Machine-learning estimates for materials that may not exist.

* (0 0 1) PdGeS<sub>3</sub> surface (C2/m, #12): ML-r²SCAN+rVV10 E<sub>vac</sub> − E<sub>VBM</sub> 6.3 eV
* Fm-3m NbC(100) on Fd-3m Si(111): ML-r²SCAN+rVV10 (remark: this method failed a lab check) work of separation (WoS) 2.0 J m⁻²
* amorphous ZrHfWO$_{x}$ (Zr:Hf:W = 77:19:4): ML-r²SCAN+rVV10 (remark: a learned potential made the glass) modulus of elasticity 136 GPa
* Rb2CaPuO6 (Fm-3m): ML-DFT-r2SCAN bulk modulus B 82 GPa